Neural-network predictions for real and hypothetical materials.

Q: What does ML-r2SCAN give for ReIrZn3 in P4/mmm?
A: The energy by which FM order is favored over the best competing order is 0 meV per magnetic atom.